Estimates, from a fitted model

Columns: ML-estimated formation enthalpy [eV/atom]; ML-estimated volume per atom [Å³/atom]; ML-estimated θ_D [kelvin]; ML-estimated thermal conductivity [W/(m K)]; ML-estimated fusion temperature [K]
H8MgO8Se: -1.26, 9.5, 400, 1.30, 536
Ag13La: -0.07, 18.4, 210, 63, 1164
AgFe3: 0.19, 13.6, 300, 25.4, 1332
Pd2C: 0.10, 12.3, 270, 26.2, 1423
TbAs3O9: -2.02, 13.6, 390, 3.65, 1287
GaO3Sc: -3.11, 11.0, 610, 11.5, 2205
FeNi2Se3: -0.38, 16.6, 260, 4.18, 1151
Li4Ga4SnSe7S2: -0.97, 23, 250, 1.59, 1071
EuSn3Ni: -0.53, 24, 220, 17.1, 1142
HfZn0.9Al2.1: -0.44, 16.8, 420, 53, 1588
N3P: 0.23, 12.0, 490, 21.0, 612
CsTl0.84H0.15Cl2.85: -1.49, 33, 130, 0.420, 620
HfZn3: -0.29, 16.3, 310, 38.1, 1389
Ta2.32Ge1.68: -0.38, 16.5, 350, 8.4, 2245
Dy2Zr2W3O16: -3.01, 13.4, 390, 2.23, 1879
H6O10Si2Sr3: -2.42, 10.8, 460, 1.84, 1178
Al2Ge3: -0.05, 19.6, 330, 20.4, 699
potassium hexachloroplumbate(IV) (K2PbCl6): -1.51, 29, 150, 0.80, 671
Hf2B (I4/mcm): -0.56, 16.0, 360, 29.2, 2412
zirconium monogermanide (ZrGe) (Fm-3m): -0.92, 18.8, 410, 18.5, 2308
Ca15CeFeGe3Si9: -0.60, 25, 350, 1.49, 1507
Cl6Cs2ErK: -2.51, 34, 170, 0.78, 1142
BH6Rb3: -0.35, 18.1, 210, 1.19, 712
PrScSi4V5: -0.60, 16.0, 480, 6.6, 1956
F2Na: -1.92, 12.5, 330, 2.58, 569
GePt2: -0.39, 16.1, 240, 67, 1487
Eu5In3: -0.54, 35, 160, 1.30, 1171
GdNi5O8 (P21/c): -1.60, 10.0, 470, 3.65, 1547
Mg4Sn3: -0.21, 25, 270, 11.3, 844
As5S8: -0.18, 24, 200, 2.05, 585
Rb3P: -0.34, 41, 140, 0.76, 873
Cu3O: -0.35, 12.5, 290, 2.63, 1303